Estimates, from a fitted model

For each compound: ML-estimated Young's modulus E [GPa]; ML-estimated average atomic volume [Å³ per atom]; ML-estimated formation enthalpy [eV/atom]
MnCu<sub>2</sub>Bi = 60, 16.75, 0.02
Cl<sub>0.05</sub>Br<sub>0.95</sub> = 12.3, 33.1, -0.06
Hf<sub>0.7</sub>Ta<sub>0.3</sub>C<sub>0.94</sub> = 494, 12.11, -1.0
ZrTiWC<sub>3</sub> = 470, 11.12, -0.75
PmHoO<sub>3</sub> = 191, 14.46, -3.8
Ta<sub>1.01</sub>Ti<sub>6.99</sub>O<sub>0.02</sub> = 112, 17.56, -0.02
Fe<sub>3.87</sub>Ge<sub>0.13</sub>N<sub>0.95</sub> = 121, 10.98, -0.05
TmRuSb = 139, 20.7, -0.78